Properties predicted by machine learning for real and hypothetical materials (not simulated directly).

With ML-r²SCAN, we obtain for amorphous Si0.67Sr0.33O1.094N0.384 (remark: a learned potential made the glass) a formation energy of -2.55 eV atom⁻¹.